- Cd2HfF8·6H2O (space group C2/c): ML-r2SCAN+rVV10 (remark: without LO-TO splitting) highest zone-center phonon frequency 3553 cm-1
- Li2Ca2SbAs (space group Pmc21, no. 26): ML-r2SCAN+rVV10 mean lattice thermal conductivity with one isotope of each element at 300 K by the Boltzmann equation in r2SCAN 2.51 W/(m K)
- In0.6875Ga0.3125As/In0.5Al0.5As on InAs(001): ML-HSE06+SOC (remark: this method failed a lab check) electron barrier from the first layer into the second 0.61 eV
- Yb on Ge(111): ML-DFT-r2SCAN interface energy -1.73 J/m²
- emplectite BiCuS2 (100) covered by cubic Ba3SnO (100): ML-r2SCAN+rVV10 (remark: this method failed a lab check) work of separation 1.79 J/m²
- HfTiMoPd (space group P4mm, no. 99): ML-DFT-r2SCAN predicted band gap 0.00 eV
- V2Co9Ni (space group P4/mmm, no. 123): ML-DFT-r2SCAN formation energy 0.00 eV/atom
- Pm-3m YbPd(111) on R-3m NiCl2(0001): ML-r2SCAN+rVV10 with HSE06 band edges (remark: this method failed a lab check) electron barrier 1.12 eV
- interface between V3Ir and α-Ga2O3 (0001): ML-r2SCAN with HSE06 band edges (remark: this method failed a lab check) electron barrier 0.34 eV
- largely disordered Al3Hf on amorphous Al2O3: ML-DFT-r2SCAN (remark: a learned potential made the glass; this method failed a lab check) effective work function 3.63 eV
- Pnma PtGe(001) on Pnma GdGaO3(110): ML-r2SCAN+rVV10 with HSE06 band edges (remark: this method failed a lab check; 4f levels left out) electron barrier 2.26 eV
- (011) Tl4B2PW surface (space group P2/m, no. 10): ML-DFT-r2SCAN surface energy 0.26 J/m2